Surrogate-model predictions

surrogate r2SCAN+rVV10 predicts that tetragonal PrOI(001) on top of tetragonal AlInP<sub>2</sub>(112) [zincblende (110)] has a work of separation of 0.22 J/m². surrogate r2SCAN+rVV10 predicts that cubic SrHg(110) on top of orthorhombic RuAs<sub>2</sub>(010) (remark: this method failed a lab check: work of separation) has a work of separation of 1.68 J/m². surrogate r2SCAN+rVV10 predicts that P63/mmc Ru(10-11) on Pnma Ni2Si(100) has a work of separation of 4.54 J/m². surrogate r2SCAN+rVV10 gives cubic SiC<sub>2</sub>N<sub>4</sub>(111) on top of orthorhombic InI(001) a work of separation of 0.61 J/m². surrogate r2SCAN+rVV10 predicts that I4/mmm WSi2(110) on Cmcm CaAg(001) has a work of separation of 2.15 J/m². surrogate r2SCAN+rVV10 gives tetragonal Hf<sub>2</sub>Si(001) on top of cubic Mg<sub>3</sub>NF<sub>3</sub>(100) (remark: this method failed a lab check: work of separation) a work of separation of 1.87 J/m². surrogate r2SCAN+rVV10 predicts that P63/mmc Tl(10-10) on I41/amd Sn(100) has a work of separation of 0.87 J/m². surrogate r2SCAN+rVV10 gives NiAl(110) on Al2O3(11−20) (corundum structure) (remark: this method failed a lab check: a work of adhesion's change between two substrates) a work of separation of 1.8 J/m². surrogate r2SCAN+rVV10 predicts that cubic ThN(111) on top of orthorhombic MoO<sub>3</sub>(100) (remark: this method failed a lab check: work of separation) has a work of separation of 5.53 J/m². surrogate r2SCAN+rVV10 predicts that orthorhombic Ir<sub>2</sub>Si(001) on top of trigonal MgCl<sub>2</sub>(0001) (remark: this method failed a lab check: work of separation) has a work of separation of 0.3 J/m². surrogate r2SCAN+rVV10 predicts that Fm-3m CaF2(111) on R-3c Ga2O3(0001) has a work of separation of 0.67 J/m². surrogate r2SCAN+rVV10 gives Pnma ScAlO3(100) on P21/c La2SiO5(10-1) a work of separation of 1.61 J/m².